Estimated by a model fitted to DFT

At the ML-r²SCAN level, Mn migration by the interstitial mechanism in ZrO2 (P21/c) (monoclinic, charge 0) shows a migration barrier of 2.55 eV.